{"formula": "orthorhombic Cd2HgSeS2", "sg": "Cmc21, no. 36", "case": "Ca on the Hg site (CaHg), under the most favorable growth conditions for the defect", "xc": "ML-r2SCAN+rVV10 with HSE06 band edges", "remark": "further charges may be stable", "defect formation energy at mid-gap [eV]": 0.6}